Estimated by a model fitted to DFT

ML-estimated HSE06 gives an extra Co atom between lattice sites next to the La-on-Zr substitution in monoclinic ZrO2 (P21/c) (remark: shallow levels aren't counted) a transition level above valence band (+3/+2) of 0.28 eV. ML-r2SCAN gives the Al_N-V_N pair in WC-type TaN a migration barrier of 5.03 eV. estimated HSE06 predicts that substitutional Y on the Ga site with the N interstitial as its nearest neighbour in wurtzite GaN (remark: shallow levels aren't counted) has a transition level above valence band (+1/0) of 1.71 eV. estimated HSE06 predicts that a chromium interstitial beside molybdenum on the gallium site in monoclinic Ga2O3 (remark: shallow levels aren't counted) has a ε(+4/+3) above the valence band maximum of 1.42 eV. surrogate HSE06 gives an extra, interstitial N atom beside a S atom occupying a C site in 3C-SiC (F-43m) a binding energy (positive if they attract) (Fermi level at the conduction band's bottom) of 1.04 eV. estimated r2SCAN predicts that Te interstitial carrying total charge -2 in SiO2 (α-quartz) has a kinetic barrier to long-range diffusion of 0.54 eV. surrogate HSE06 predicts that Se on the N sublattice paired with Zr at a site normally held by Al at nearest-neighbour distance in wurtzite AlN (P63mc) has an equilibrium binding energy at the valence band's top of -0.67 eV. ML-estimated HSE06 predicts that a complex of F at an O site and a Be interstitial in quartz-type GeO2 has an energy gain upon F_O(+1) + Be_i(+2) → F_O–Be_i(+3) of -1.09 eV. ML-estimated HSE06 predicts that a Cl_i interstitial paired with a Co_i interstitial in α-Al2O3 (remark: shallow levels aren't counted) has a transition level above valence band (0/-1) of 7.09 eV. ML-HSE06 gives a complex of carbon substituting for oxygen and an iron interstitial in ferroelectric orthorhombic HfO2 a binding energy (attraction positive) for C_O(-2) + Fe_i(-2) → C_O–Fe_i(-4) of 0.05 eV. surrogate HSE06 predicts that the nearest-neighbour pair of an empty As lattice site and a single Y atom replacing Ga in zinc-blende GaAs has a binding energy (positive if they attract) (Y_Ga(0) + v_As(+1) → Y_Ga–v_As(+1)) of 0.79 eV. estimated HSE06 gives a La_Sn substitution beside Cd substituting for Sn in rutile SnO2 (remark: shallow levels aren't counted) a +1/0 level relative to the VBM of 0.42 eV. ML-estimated HSE06 predicts that a single H interstitial next to the F_i defect in 2H-WSe2 (P63/mmc) has a binding energy, neutral complex from neutral partners of 1.93 eV. ML-predicted HSE06 predicts that the nearest-neighbour pair of Sc on the Ga sublattice and Sn substituting for Ga in zinc-blende GaP has a binding energy (positive if they attract) (between neutral defects) of 0.01 eV. ML-estimated HSE06 gives the nearest-neighbour pair of Y at a site normally held by Si and the Pd-on-Si substitution in silicon a binding energy when E_F lies at the valence band's top of 1.16 eV. ML-estimated r2SCAN predicts that Re migration by the interstitial mechanism in Si2N2O (Cmc21) (orthorhombic, charge +2) has a kinetic barrier to long-range diffusion of 0.88 eV. surrogate HSE06 gives Sr replacing a Si atom next to interstitial H in beta-Si3N4 (P63/m) a binding energy (positive if they attract) (Sr_Si(-2) + H_i(+1) → Sr_Si–H_i(-1)) of 2.57 eV. ML-estimated HSE06 predicts that a Ga_Te substitution paired with Si in place of one Te atom in zinc-blende CdTe has a binding energy (positive if they attract) (Fermi level at mid-gap) of 0.45 eV. ML-HSE06 gives Bi at a C site next to N on the C site in C (Fd-3m) (remark: shallow levels aren't counted) a location of ε(+1/0) above the valence band edge of 2.08 eV. ML-estimated HSE06 gives substitutional Sn on the Zr site and a single Ge atom replacing Si on neighbouring sites in ZrSiO4 (I41/amd) a binding energy in the neutral charge state of 0.07 eV. estimated HSE06 gives Pd interstitial in the 0 charge state in LiTaO3 (rhombohedral) a migration barrier of 0.63 eV. ML-HSE06 gives the Cl_O-V_O pair in charge state +1 in garnet Y3Al5O12 an activation energy for migration of 3.56 eV. estimated HSE06 gives a vacant Hf site and the Mg-on-Hf substitution on neighbouring sites in Hf0.5Zr0.5O2 in hafnia's polar orthorhombic form, with Hf and Zr in alternate (001) planes (remark: shallow levels aren't counted) a ε(-3/-4) above the valence band maximum of 2.1 eV. estimated HSE06 gives C on O's site next to interstitial F in antiferrodistortive SrTiO3 (remark: shallow levels aren't counted) an energy of the +5/+3 transition above the valence band top of 1.81 eV. ML-HSE06 predicts that the nearest-neighbour pair of Mg at a site normally held by Zn and substitutional La on the Zn site in cubic ZnS has a binding energy at E_F = the conduction band's bottom of 0.06 eV. estimated HSE06 predicts that the Y_Mg-Y_Mg pair in MgO (Fm-3m) (remark: shallow levels aren't counted) has a thermodynamic 0/-1 level above the valence band of 6.41 eV. surrogate HSE06 predicts that a single Ag atom replacing Mo immediately neighbouring Nb at a site normally held by Mo in 2H-MoS2 (P63/mmc) has a binding energy (positive if they attract) (Ag_Mo(0) + Nb_Mo(-1) + h⁺ → Ag_Mo–Nb_Mo(0)) of 0.31 eV. ML-estimated HSE06 gives Zn replacing a Sn atom beside substitutional Mn on the Sn sublattice in α-SnO (P4/nmm) (remark: shallow levels aren't counted) a transition level above valence band (+1/0) of 0.07 eV. ML-predicted HSE06 predicts that a Ni atom at an interstitial site beside Zr replacing a B atom in bulk hexagonal BN has a fixed-charge binding energy for Zr_B(0) + Ni_i(0) → Zr_B–Ni_i(0) of 1.51 eV. estimated HSE06 gives a complex of a Ga_O substitution and a vacancy on the lanthanum site in hexagonal La2O3 (remark: shallow levels aren't counted) a thermodynamic charge transition level (-2/-3) from the valence band of 3.84 eV. ML-predicted HSE06 predicts that Sc on In's site next to Sn on In's site in cubic InP (F-43m) has a binding energy (positive if they attract) (Sc_In(0) + Sn_In(+1) → Sc_In–Sn_In(+1)) of -0.01 eV. surrogate HSE06 gives N_int in charge state +3 in rhombohedral LaAlO3 a migration barrier of 1.57 eV.